Formula; Space group; System; Method; Electron affinity [eV]
SrO3; P-421m; (101) surface, from the bulk band edges; ML-r2SCAN; 1.6
Ca3Al2Sb4; Pnnm; (010) surface, from the bulk band edges; ML-HSE06; 2.6
monoclinic HfBiO5As(100) surface; C2/m, monoclinic; from the bulk band edges; ML-HSE06; 2.4
CaNi2(VO4)2; R-3; (11-23) surface, from the bulk band edges; ML-HSE06; 3.7